These calculated values have been blurred a little, so none is exact.

Note on vacancy-assisted diffusion of substitutional vanadium on Ir sites in iridium (Ir): formation energy of a vacancy with approximate DFT (r2SCAN) is about 1.66 eV.
Estimated formation energy of a vacancy for vacancy-assisted diffusion of substitutional Mg on Ni sites in nickel (Ni) (approximate DFT (r2SCAN)): 1.33 eV.
Turning to vacancy-assisted diffusion of substitutional Co on Ta sites in tantalum (Ta) (Im-3m, no. 229, bcc), the approximate DFT (r2SCAN) formation energy of a vacancy amounts to 3.29 eV.
The approximate DFT (r2SCAN) data give the formation energy of a vacancy for vacancy-assisted diffusion of substitutional Re on Ni sites in nickel (Ni) as 1.4 eV.
The short answer is that the approximate DFT (r2SCAN) formation energy of a vacancy for vacancy-assisted diffusion of substitutional Pt on Mo sites in molybdenum (Mo) is 2.9 eV.
Turning to vacancy-assisted diffusion of substitutional Ga on Nb sites in niobium (Nb), the approximate DFT (r2SCAN) formation energy of a vacancy amounts to 2.86 eV.
For vacancy-assisted diffusion of substitutional Zn on W sites in tungsten (W), the formation energy of a vacancy at the approximate DFT (r2SCAN) level of theory is 3.37 eV.
